V2W2O11 (P2_12_12_1) by ML-r²SCAN+U and HSE06 → static permittivity 45.8
ZrAs2O6F2 (P-3m1) by ML-r²SCAN and r²SCAN+rVV10 → static permittivity 8.5
Li3Zn2Cr2GaS8 (P2/m) by ML-HSEsol → static permittivity 14.7
Zn5Sb2TeS9O (P1) by ML-r²SCAN and r²SCAN+rVV10 → static permittivity 12.7
RhF4 (Fdd2) by ML-PBEsol+U → static permittivity 5.17
Hg2Zr3O10 (Pmn2_1) by ML-HSEsol → static permittivity 26.5
Cs2Ti3Ag4F18 (P2_1) by ML-r²SCAN+U and HSE06 → static permittivity 9.3
C3H3O3N2Br (P2_1/m) by ML-r²SCAN and r²SCAN+rVV10 → static permittivity 4.61
Mg2GeO4 (Imma) by ML-r2SCAN → static permittivity 8.6
Li5GdB7BrO14 (P-6) by ML-r2SCAN → static permittivity 6.8
Na4Bi2MnCl12 (R-3m) by ML-r²SCAN+U+rVV10 and HSE06 → static permittivity 7.3
La2MoO6 (I4_1/acd) by ML-r²SCANh → static permittivity 14.7
PbCuCoF6 (C2) by ML-r²SCAN+U and HSE06 → static permittivity 13.0
Zn2B4Te3Se4S (I2_12_12_1) by ML-r²SCAN and r²SCAN+rVV10 → static permittivity 9.7
MnCo3O5 (Cmcm) by ML-r²SCAN+U and HSE06 → static permittivity 16.4
Ca2CoMnO6 (P312) by ML-r²SCAN+U and HSE06 → static permittivity 12.6